Estimated by a model fitted to DFT

hexagonal NbB2(0001) deposited on hexagonal Pt2Si3(0001); ML-estimated r2SCAN+rVV10; interface separation energy: 4.39 J/m2
cubic Pb(100) deposited on cubic TmTl(100); ML-estimated r2SCAN+rVV10; interface separation energy: 1.86 J/m2
I4/mmm K2HgO2(001) on P6322 BaAl2O4(0001); ML-estimated r2SCAN+rVV10; interface separation energy: 0.9 J/m2
cubic Pd(111) deposited on orthorhombic BiNbO4(010); ML-estimated r2SCAN+rVV10 (remark: this method failed a lab check: work of separation); interface separation energy: 0.96 J/m2
HfO2(100) [Pca21] deposited on orthorhombic Sr3GeO(010); ML-estimated r2SCAN+rVV10; interface separation energy: 1.76 J/m2
LaInO3(100) (orthorhombic perovskite structure) with a Sr(001) overlayer; ML-estimated r2SCAN+rVV10 (remark: this method failed a lab check: a work of adhesion's change between two substrates); work of interfacial separation per unit area: 1.84 J/m2
hexagonal Cr2AlC(10-10) deposited on hexagonal Ti2GaC(0001); ML-estimated r2SCAN+rVV10; interface separation energy: 3.25 J/m2
hexagonal MoP(10-10) deposited on cubic TbNiSb(100); ML-estimated r2SCAN+rVV10 (remark: this method failed a lab check: work of separation); interface separation energy: 2.47 J/m2
tetragonal Ta2B(101) deposited on rhombohedral LaCuO3(01-12); ML-estimated r2SCAN+rVV10; interface separation energy: 6.76 J/m2
monoclinic CoGe(100) deposited on orthorhombic V2C(110); ML-estimated r2SCAN+rVV10; interface separation energy: 5.22 J/m2
orthorhombic TiB(001) deposited on cubic SrSe(100); ML-estimated r2SCAN+rVV10 (remark: this method failed a lab check: work of separation); interface separation energy: 1.28 J/m2
P6/mmm NdGa2(0001) on P213 RhSi(111); ML-estimated r2SCAN+rVV10; interface separation energy: 3.43 J/m2
rhombohedral Cs2O(0001) deposited on hexagonal GaN(0001)B; ML-estimated r2SCAN+rVV10; interface separation energy: 0.85 J/m2
tetragonal CdZnTe2(112) [zincblende (110)] deposited on cubic Mg2Si(110); ML-estimated r2SCAN+rVV10; interface separation energy: 1.32 J/m2
cubic Ta(100) deposited on hexagonal Zn(0001); ML-estimated r2SCAN+rVV10; interface separation energy: 3.2 J/m2
Pnma Sr2Sn(101) on I41/a SrZnF4(101); ML-estimated r2SCAN+rVV10; interface separation energy: 2.11 J/m2
trigonal SrZn2P2(0001) deposited on trigonal MgBe2N2(0001); ML-estimated r2SCAN+rVV10; interface separation energy: 0.61 J/m2
monoclinic NbSb2(10-1) deposited on W(111) [Pm-3n]; ML-estimated r2SCAN+rVV10; interface separation energy: 3.12 J/m2
P-6m2 MoC(10-11) on P-3m1 Ti2O(0001); ML-estimated r2SCAN+rVV10; interface separation energy: 5.22 J/m2
orthorhombic HfSi2(010) deposited on monoclinic TaSb2(10-1); ML-estimated r2SCAN+rVV10; interface separation energy: 1.99 J/m2
hexagonal ZrTe(10-10) deposited on hexagonal NbGe2(10-11); ML-estimated r2SCAN+rVV10; interface separation energy: 1.08 J/m2
P63/mmc Tc(10-10) on R-3m Ba2NF(01-12); ML-estimated r2SCAN+rVV10 (remark: this method failed a lab check: work of separation); interface separation energy: 0.78 J/m2
orthorhombic CaTi2O4(001) deposited on orthorhombic Nb2B3(111); ML-estimated r2SCAN+rVV10; interface separation energy: 2.07 J/m2
cubic Pd(100) deposited on cubic CuCl(100); ML-estimated r2SCAN+rVV10 (remark: this method failed a lab check: work of separation); interface separation energy: 1.63 J/m2
cubic Cu(111) deposited on rhombohedral TlErS2(0001); ML-estimated r2SCAN+rVV10 (remark: this method failed a lab check: work of separation); interface separation energy: 0.65 J/m2
cubic NbIr3(110) deposited on tetragonal MgF2(100); ML-estimated r2SCAN+rVV10 (remark: this method failed a lab check: work of separation); interface separation energy: 0.82 J/m2
cubic NbIr3(111) deposited on trigonal Ti2O(10-10); ML-estimated r2SCAN+rVV10; interface separation energy: 5.76 J/m2
tetragonal Mo2N(100) deposited on cubic Pt(110); ML-estimated r2SCAN+rVV10; interface separation energy: 4.05 J/m2
hexagonal Hf(10-10) deposited on orthorhombic BiTaO4(110); ML-estimated r2SCAN+rVV10 (remark: this method failed a lab check: work of separation); interface separation energy: 3.78 J/m2
orthorhombic SrSnO3(010) deposited on cubic RuS2(100); ML-estimated r2SCAN+rVV10; interface separation energy: 1.15 J/m2
VN(001) (rock salt structure) with a Mo(110) overlayer; ML-estimated r2SCAN+rVV10 (remark: this method has passed no lab check, and failed one on pairs that react); work of interfacial separation per unit area: 2.87 J/m2
cubic Ni(111) deposited on monoclinic Nb2O5(100); ML-estimated r2SCAN+rVV10 (remark: this method failed a lab check: work of separation); interface separation energy: 1.31 J/m2